Estimated by a model fitted to DFT

ML-estimated HSE06 run on 4H-SiC, In–S complex (In_Si–S_Si) finished: binding energy (positive if they attract) (In_Si(-1) + S_Si(+2) → In_Si–S_Si(+1)) = 1.06 eV
estimated HSE06 run on CuAu-I ordered InGaAs2, Ca–Ta complex (Ca_In–Ta_Ga), alloy in an ordered configuration finished: binding energy (positive if they attract) (between neutral defects) = 0.92 eV
ML-predicted HSE06 run on β-Si3N4 (P63/m), B on Si's site next to Be on Si's site (remark: shallow levels aren't counted) finished: transition level above valence band (-2/-3) = 2.62 eV
ML-predicted HSE06 run on GaN, Be–Ni complex (Be_i–Ni_i) (remark: shallow levels aren't counted) finished: transition level above valence band (+2/0) = 3 eV